Calculated results with some random noise added

We ran approximate r2SCAN on S migration by the vacancy mechanism in ZrN (space group Fm-3m) (rock-salt, on N's site, paired with a vacancy of N) and found that its migration barrier (in all three dimensions) is 3.74 eV. We ran approximate r2SCAN on Ti interstitial migration in Ge (doubly positive, unpaired electrons: 2) and found that its migration barrier (in all three dimensions) is 0.62 eV. We ran approximate r2SCAN on C-vacancy-assisted migration of C-site O in 4H-SiC (space group P6_3mc) (doubly positive) and found that its migration barrier (within the (0 0 1) plane) is 4.65 eV. We ran approximate HSE06 on Co interstitial migration in ZnTe (singly positive, unpaired electrons: 2) (remark: The search reached its limit of time before it had tried every likely hop, so a lower path is likelier than usual) and found that its migration barrier (in all three dimensions) is 0.05 eV.